At the ML-r²SCAN level, the (01-1) facet of triclinic copper scandium tungsten oxide CuScW2O8 (P-1) (from the bulk band edges) shows an ionisation energy of 5.84 eV.

At the ML-r2SCAN+rVV10 level, Re (0001) (P63/mmc) on top of La (0001) (P63/mmc) (remark: this method failed a lab check) shows a work of separation (WoS) of 3.22 J/m^2.

According to ML-r²SCAN, (La0.61Ga0.39)2O3 glass (remark: a learned potential made the glass) has a formation energy of -3.05 eV/atom.

According to ML-r2SCAN+U, orthorhombic calcium copper oxide Ca3Cu8O11 (Pmmn) (remark: without LO-TO splitting) has a highest-frequency Γ mode without LO–TO splitting of 655 cm⁻¹.

According to an ML model of the study of a defect (r2SCAN, against HSE06's band edges, with one trapped carrier's self-interaction removed), K_Ba in tetragonal barium hafnium oxide Ba2HfO4 (P42/ncm) (remark: further charges may be stable) has a formation energy of the defect with the Fermi level at mid-gap, under growth conditions that favour it of -0.62 eV.

According to ML-r2SCAN+rVV10, trigonal PtTe2O6F2 (P-3) has an E_form of -1.07 eV/atom.

At the ML model of a calculation of effective masses (r2SCAN on HSE06's structure, without spin-orbit coupling) level, orthorhombic Ca2SiO4 (Pbam) shows a mean hole effective mass m_h* of 2.03 m_0.

According to ML-r2SCAN+U, cubic scandium titanium oxide Sc4Ti3O12 (I-43d) has a compression modulus of 146 GPa.

At the ML-r2SCAN with HSE06 band edges level, N-terminated diamond (001) contacted by Ti3Cu4 (remark: this method failed a lab check) shows an n-type barrier height of 3.53 eV.

At the ML-r2SCAN+rVV10 level, ZrRu (100) (Pm-3m) on top of AlSb (110) (F-43m) (remark: this method failed a lab check) shows a work of separation (WoS) of 3.01 J/m^2.

At the ML-r2SCAN+rVV10 with HSE06 band edges level, the YAlO3 (100) (Pnma)/Zr3GeO8 (001) (I-42m) interface shows a valence band offset (YAlO3 relative to Zr3GeO8) of 0.02 eV.

At the ML-r2SCAN+rVV10 level, the (211) facet of tetragonal silver copper tin selenide Ag2CuSnSe4 (I-42m) shows an E_surf of 0.51 J/m^2.

According to ML-r²SCAN, hexagonal Ba-Mg-Au compound BaMg2Au3 (P6/mmm) has an ω_p of 5.28 eV.

At the ML-r2SCANh level, tetragonal titanium tin oxide Ti2SnO6 (P42/mnm) shows an E_form of -2.83 eV/atom.

At the ML-r2SCAN+rVV10 level, Ir (111) on LiF (001) (remark: this method failed a lab check) shows an interfacial cleavage energy of 0.42 J/m^2.

At the ML-r2SCAN+U level, alpha-CoC2O4·2H2O shows an estimated E_g of 3.05 eV.

According to ML-r2SCAN+rVV10, the ML BiOI/RuO2 (110) interface has an unrelaxed work of separation W_sep of 0.39 J/m^2.

According to ML-r2SCAN+U, orthorhombic ZnMnCO4 (I212121) (remark: without LO-TO splitting) has a highest-frequency Γ mode without LO–TO splitting of 1383 cm⁻¹.

At the ML-r2SCAN+rVV10 with HSE06 band edges level, CuZn (110) on rutile-structured TiO2 (100) shows an n-type barrier height of 0.29 eV.

At the ML-r2SCAN+rVV10 with HSE06 band edges level, the NiS (02-21) (R3m)/SrBi2Ta2O9 (110) (Cmc21) contact (remark: this method failed a lab check) shows an n-type barrier height of 1.07 eV.

At the ML-r2SCAN+rVV10 level, the (100) surface of Tl3BSe2S (P21/m) shows an E_surf of 0.24 J/m^2.

According to ML-r²SCAN, monoclinic sodium aluminum tungsten oxide NaAlW2O8 (P21) has a compression modulus of 74 GPa.

At the ML-r2SCAN+rVV10 level, amorphous Nb49Si29Zr22 oxide (remark: a learned potential made the glass) shows a Young's modulus (Y) of 73 GPa.

According to ML-r²SCAN, orthorhombic strontium protactinium oxide SrPa2O6 (Pmma) has an E_form of -3.80 eV/atom.

According to an ML model of the study of adsorption in HSE06 (starting from r2SCAN's structures), the (001) facet of monoclinic aluminum tantalum oxide AlTaO4 (C2/m) has a ΔE_ads(OH) at the HSE06 level of 2.04 eV.

At the ML-r2SCAN+rVV10 level, a dilute Ba impurity in rhombohedral Se (R-3m) shows a ΔH_sol (elemental solute reference) of -2.81 eV.

According to ML-r²SCAN, Ir3Ru/HfO2 (remark: a learned potential made the glass) has an unrelaxed work of separation of 1.97 J/m^2.

At the ML-r2SCAN+rVV10 level, V2GaC (0001) (P63/mmc) on top of ZnSiO3 (110) (C2/c), fit 2 (remark: this method failed a lab check) shows a work of separation (WoS) of 2.50 J/m^2.

At the ML-r2SCAN+rVV10 level, Ru (0001) on PbF2 (110) (remark: this method failed a lab check) shows an interfacial cleavage energy of 0.79 J/m^2.

According to ML-HSE06, the (110) facet of tetragonal lanthanum scandium gallium nitride LaSc2GaN4 (I-42m) (from the bulk band edges) has an ionisation energy of 3.96 eV.

At the ML-r²SCAN level, trigonal La-Gd-Sc compound LaGd3Sc2 (P3m1) shows a shear elastic modulus of 24.3 GPa.

According to ML-r²SCAN, tetragonal tantalum bismuth oxide Ta2Bi2O (P4/nmm) has an E_form of -0.65 eV/atom.